Source of all values: a machine-learned model estimating the named method's output, not calculations or measurements. Some random noise has been added.

According to ML-predicted HSE, the binding energy (positive if they attract) (between neutral defects) for Ga on Si's site next to interstitial Nb in α-quartz SiO2 (P3221) equals 7.0 eV.
Property: binding energy (positive if they attract) (between neutral defects); system: Sr on La's site next to interstitial C in hexagonal La2O3 (P-3m1); ML-predicted HSE value: 1.7 eV.
Going by ML-predicted HSE, the binding energy Eb (neutral defects, energy released on pairing) for Br on N's site next to S on N's site in h-BN (P63/mmc) should be 2.99 eV.
What does ML-predicted HSE give for the Eb (energy cost of separating the pair) for neutral defects of a Sr_{Ga}-Br_{N} pair in wurtzite GaN (P63mc)? 3.3 eV.
For the Eb (neutral pair from neutral constituents, energy released on pairing) of the F–S complex (F_{O}–S_{i}) in alpha-quartz SiO2, ML-predicted HSE yields 3.4 eV.
The ML-predicted HSE number for the binding energy (positive if they attract) (between neutral defects) of the H$_{O}$–Pd$_{i}$ center in HZO (Pc, alloy with ordered site occupancy) is 4.01 eV.
The ML-predicted HSE result for the pairing energy for neutral defects (positive = bound) of S on O's site next to interstitial vanadium in rutile TiO2 (P42/mnm) is 0.6 eV.
Estimated binding energy (positive if they attract) (between neutral defects) for bismuth substituting for boron adjacent to tungsten at an interstitial site (Bi_B–W_i) in h-BN (P6_3/mmc) (ML-predicted HSE): 1.6 eV.
For a system consisting of H on As's site next to N on As's site in CuAu-I ordered InGaAs2 (P-4m2, an ordered alloy), the ML-predicted HSE complex binding energy (energy released on pairing) for neutral pair from neutral constituents is about 0.3 eV.
In ML-predicted HSE, the binding energy (positive if they attract) (between neutral defects) associated with Al on Ga's site next to interstitial Ta in wurtzite GaN (P63mc) is 0.94 eV.
ML-predicted HSE predicts the E$_{b}$ (> 0 is attractive) for neutral pair from neutral constituents for a vacancy of O next to Zr on Be's site in wurtzite BeO (P63mc) to be -0.08 eV.
If ML-predicted HSE is used for a H dopant on an O site complexed with the Ni interstitial in ceria (cerium(IV) oxide) (Fm$\bar{3}$m), the resulting binding energy (positive if they attract) (between neutral defects) is 2.24 eV.
Result for a bismuth–aluminum defect pair (Bi_O–Al_i) in hexagonal lanthanum sesquioxide (P-3m1), ML-predicted HSE level, binding energy (positive if they attract) (between neutral defects): 3.3 eV.
ML-predicted HSE puts the binding energy Eb (positive if bound) for neutral defects for a boron–nickel defect pair (Bᵢ–Niᵢ) in anatase TiO₂ (I4₁/amd, no. 141) at about -0.30 eV.
Q: What is the ML-predicted HSE pair binding energy (positive means attraction) for neutral defects for Be on B's site next to Ni on B's site in BN (F-43m)? A: 1.11 eV.
In the ML-predicted HSE description of the O–Ag complex (O_C–Ag_i) in diamond (C), the binding energy of the complex for neutral defects (energy released on pairing) is 5.9 eV.
We consider the (Clᵢ + Sb(N)) complex in zinc-blende boron nitride, for which the ML-predicted HSE E_b (neutral pair from neutral constituents, isolated defects minus complex) is 1.6 eV.
For a defect pair of a Mg dopant on a N site and a S dopant on an O site in sinoite (Si2N2O), ML-predicted HSE gives the binding energy (positive if they attract) (between neutral defects) as 0.4 eV.
